CuNd2RbSe4 (space group Cmcm, No. 63) by ML-DFT (r2SCAN) -> static dielectric constant 14.8
Bi2MgCaNa2 (space group Pmc21, No. 26) by ML-DFT (r2SCAN) -> static dielectric constant 19.3